Crystal  Theory  Remark  Hole barrier from the first layer into the second [eV]
In0.125Ga0.875Sb/AlAs0.0625Sb0.9375 heterojunction grown on InAs(001)  ML-HSE06 with spin–orbit coupling  this method failed a lab check  0.54
In0.625Al0.375As/ZnS0.5Te0.5 on GaSb(110)  ML-HSE06 with spin–orbit coupling  this method failed a lab check  0.21
InAs0.5Sb0.5/Al0.25Ga0.75As0.625Sb0.375 heterojunction grown on Zn0.375Cd0.625Se(001)  ML-HSE06 with spin–orbit coupling  this method failed a lab check  0.42
ZnSe0.75Te0.25/GaP0.5Sb0.5 heterojunction grown on GaAs(001)  ML-HSE06 with spin–orbit coupling  this method failed a lab check  -0.83
Ge/Al0.1875Ga0.8125P heterojunction grown on GaP(001)  ML-HSE06 with spin–orbit coupling  this method failed a lab check  1.42
In0.75Al0.25As/Al0.625Ga0.375As0.4375Sb0.5625 heterojunction grown on Zn0.625Cd0.375Se(001)  ML-HSE06 with spin–orbit coupling  this method failed a lab check  -0.31
GaP/AlAs on InP(110)  ML-HSE06 with spin–orbit coupling  this method failed a lab check  0.30
In0.875Al0.125P/Hg0.3125Cd0.6875S0.375Se0.625 heterojunction grown on InP(001)  ML-HSE06 with spin–orbit coupling  this method failed a lab check  0.15
GaAs0.9375P0.0625/In0.3125Al0.1875Ga0.5P heterojunction grown on In0.625Ga0.375P(001)  ML-HSE06 with spin–orbit coupling  this method failed a lab check  0.47
Al0.375Ga0.625As/Hg0.5625Zn0.4375Se heterojunction grown on GaAs(001)  ML-HSE06 with spin–orbit coupling  this method failed a lab check  0.09
In0.75Ga0.25As/Al0.25Ga0.75As0.375P0.625 on GaP(001)  ML-HSE06 with spin–orbit coupling  this method failed a lab check  0.81
Zn0.25Cd0.3125Mg0.4375S/ZnS0.4375Se0.5625 on ZnS0.875Te0.125(001)  ML-HSE06 with spin–orbit coupling  this method failed a lab check  -0.79